{"formula": "ScZr2Cu2", "sg": "I4/mmm", "xc": "ML-DFT-r2SCAN", "shear modulus of elasticity [GPa]": 42.2}
{"formula": "trigonal TaCaGd3Y2O5Cl6", "sg": "#157", "xc": "ML-DFT-r2SCAN", "shear modulus of elasticity [GPa]": 19.1}
{"formula": "Ti3Mg4Ga12Ru4Os4Sn3", "sg": "Cmmm", "xc": "ML-DFT-r2SCAN", "shear modulus of elasticity [GPa]": 77}
{"formula": "triclinic SrCr4O8", "sg": "#2", "xc": "ML-r²SCAN+U", "shear modulus of elasticity [GPa]": 55}
{"formula": "Rb4MgMoN4", "sg": "Fm-3m", "xc": "ML-DFT-r2SCAN", "shear modulus of elasticity [GPa]": 19.9}
{"formula": "orthorhombic ordered Ba0.125Sr0.625Ca0.25", "sg": "#55", "xc": "ML-DFT-r2SCAN", "shear modulus of elasticity [GPa]": 6.2}
{"formula": "cubic BaCu3S3", "sg": "#223", "xc": "ML-r²SCAN+rVV10", "shear modulus of elasticity [GPa]": 21.8}
{"formula": "tetragonal LaThSbSe", "sg": "#129", "xc": "ML-DFT-r2SCAN", "shear modulus of elasticity [GPa]": 35.5}
{"formula": "monoclinic Y4In6O15", "sg": "#15", "xc": "ML-DFT-r2SCAN", "shear modulus of elasticity [GPa]": 57}
{"formula": "orthorhombic Hf4PdAu", "sg": "#65", "xc": "ML-DFT-r2SCAN", "shear modulus of elasticity [GPa]": 57}
{"formula": "orthorhombic Y3InGa2", "sg": "#63", "xc": "ML-DFT-r2SCAN", "shear modulus of elasticity [GPa]": 43.3}
{"formula": "rhombohedral Zr5S3N3", "sg": "#160", "xc": "ML-DFT-r2SCAN", "shear modulus of elasticity [GPa]": 83}